Rough figures, taken from calculations and perturbed at random.

With approximate HSE06 hybrid DFT, the segregation energy from bulk Si for the Ge/Si(001) heterojunction with H incorporated interstitially at the interface (1.69×10¹⁴/cm²) is -0.2 eV.
Checked the approximate r2SCAN meta-GGA diffusion activation energy for Zr migration by the vacancy mechanism in Ti (P63/mmc, hcp, on Ti's site, paired with a vacancy of Ti) and got 3.2 eV.
Here the segregation energy per point defect for W Σ5(100) twist GB + N_i (site 2) is given by approximate r2SCAN (Ansatz, on a learned potential's structure, coarse mesh, spin orbit: True) as about -3.43 eV.
Question: For interfacial In occupying Al or Ga lattice sites in the AlAs/GaAs(001) heterostructure (0.78×10¹⁴/cm²), what is the ΔE_seg (GaAs bulk → interface) in approximate r2SCAN meta-GGA? Answer: -0.02 eV.
Within approximate r2SCAN+rVV10 with HSE06 band edges, the conduction band offset ΔEc (positive if lower in Mo0.75W0.25Se2) for HfS2/MoxW1−xSe2 (x = 0.75) bilayer comes to -1.06 eV.
